ML estimates for real and hypothetical materials:

[ML-r²SCAN+rVV10] As-Te-Zn-Se glass (23 at.% Te, 21 at.% Zn and 7 at.% Se, balance As) (remark: a learned potential made the glass): Young's modulus E = 31 GPa
[ML-r²SCAN+rVV10] Hf28.6Ba13.5O32.4N25.5 glass (remark: a learned potential made the glass): density = 8.0 g/cc